C₈H₈N₂S₂ (P2₁/c, No. 14) (T/K = 300) was studied in ML-r²SCAN, where its phonon thermal conductivity of the isotopically pure crystal equals 1.55 W/m-K.